At the ML-HSE06 hybrid DFT level, BeF6Li4 (space group Cc) shows a high-frequency dielectric constant of 1.86.

At the ML-HSE06 hybrid DFT level, Cr5O8Sr (space group P21/c) shows a high-frequency dielectric constant of 5.30.

According to ML-r2SCAN+U and HSE06, AlMn2O7SrZn (space group C2) has a high-frequency dielectric constant of 4.13.

At the ML-r2SCAN meta-GGA level, BaNb6O16 (space group Amm2) shows a high-frequency dielectric constant ε∞ (r2SCAN) of 5.66.

According to ML-HSE06 hybrid DFT, Cs2V2O6·H2O (space group Pbcm) has a high-frequency dielectric constant of 2.69.

According to ML-r2SCAN and r2SCAN+rVV10, AsBa2CaP (space group Cmc21) has a high-frequency dielectric constant of 7.27.

According to ML-r2SCAN meta-GGA, Zn2In2O5 (space group P-1) has a high-frequency dielectric constant of 4.36.

According to ML-HSE06 hybrid DFT, Fr3O10S2V (space group P21) has a high-frequency dielectric constant of 2.45.

According to ML-HSE06 hybrid DFT, PbSeO3 (space group P21/m) has a high-frequency dielectric constant of 4.23.

At the ML-HSE06 hybrid DFT level, CaO4Te (space group Pbcn) shows a high-frequency dielectric constant of 3.12.

According to ML-r2SCAN meta-GGA, CCo5O5 (space group Cm) has a high-frequency dielectric constant ε∞ (r2SCAN) of 7.62.

According to ML-HSE06 hybrid DFT, Zr2Sn3PtF12 (space group P-1) has a high-frequency dielectric constant of 3.48.

According to ML-r2SCAN meta-GGA, Al2Te3 (space group C2/m) has a high-frequency dielectric constant ε∞ (r2SCAN) of 6.53.

At the ML-HSE06 hybrid DFT level, AgBiS3Sr (space group P1) shows a high-frequency dielectric constant of 7.47.

According to ML-HSE06 hybrid DFT, Ca2FP (space group R-3m) has a high-frequency dielectric constant of 5.11.

At the ML-HSE06 hybrid DFT level, CaSSeZn (space group P3m1) shows a high-frequency dielectric constant of 5.02.

At the ML-HSE06 hybrid DFT level, La2O9Si3 (space group P63/m) shows a high-frequency dielectric constant of 2.85.

At the ML-r2SCAN and PBEsol level, MnP2S6 (space group C2/c) shows a high-frequency dielectric constant of 6.55.

According to ML-HSE06 hybrid DFT, BaBiCaO6Y (space group P-1) has a high-frequency dielectric constant of 4.01.

At the ML-r2SCAN+U and HSE06 level, CuNiO16Sr14 (space group P4/mmm) shows a high-frequency dielectric constant of 3.50.

According to ML-HSE06 hybrid DFT, CuFNbO3 (space group P-1) has a high-frequency dielectric constant of 3.90.

According to ML-r2SCAN meta-GGA, BrNbO4Zr (space group P2221) has a high-frequency dielectric constant of 4.59.

At the ML-r2SCAN+U and HSE06 level, Mg4NiO4(OH)2 (space group R-3m) shows a high-frequency dielectric constant of 3.05.

According to ML-HSE06 hybrid DFT, CeCrO6Sb (space group P-31c) has a high-frequency dielectric constant of 4.82.